Learned estimates of DFT results:

orthorhombic intermetallic Y2Ir2Ag [#71] by ML-r2SCAN => Drude plasma frequency 3.86 eV
trigonal intermetallic Pd2Pt4Cu3 [#156] by ML-r2SCAN => Drude plasma frequency 6.28 eV
KBa3Sr3Ga6Ag [Pmm2] by ML-r2SCAN => Drude plasma frequency 1.95 eV
tetragonal Si3Nb2Os2 [#139] by ML-r2SCAN => Drude plasma frequency 4.34 eV